Surrogate-model predictions

Compound & Space group & Case & Method & Remark & Result \\
\hline
monoclinic HfO₂ & P2₁/c & F_O-Cuᵢ & estimated HSE06 & - & binding energy of the complex (neutral pair from neutral constituents, energy released on pairing) 1.45 eV \\
HfZrO4 & Pc & B on Zr's site next to Y on Zr's site, an ordered alloy & ML-estimated HSE06 & shallow levels aren't counted & ε(-2/-4) − Ev 5.5 eV \\
ordered zincblende Si₀.₅Ge₀.₅ & - & Coᵢ diffusion, +1 charge state & estimated r²SCAN & - & migration barrier 0.56 eV \\
4H-SiC & - & Mgᵢ diffusion, +2 charge state & ML-predicted HSE06 & - & migration barrier 2.41 eV \\